Learned estimates of DFT results (not simulated directly)

With ML-HSE06 + SOC, we obtain for Al0.5625Ga0.4375N/Al0.9375Ga0.0625As on AlN(0001) (remark: this method failed a lab check) an electron barrier from Al0.5625Ga0.4375N into Al0.9375Ga0.0625As of -0.51 eV.